According to ML-r2SCAN with HSE06's shift, non-crystalline aluminum titanium oxynitride (Al₀.₅₃Ti₀.₄₇O₁.₂₆₂N₀.₃₁₅) (remark: a learned potential made the glass; this method failed a lab check) has a predicted Tauc gap of 3.64 eV. At the ML-r2SCAN+rVV10 level, ordered K₀.₅Rb₀.₅NaLiP [No. 5] shows a K0 of 21.0 GPa.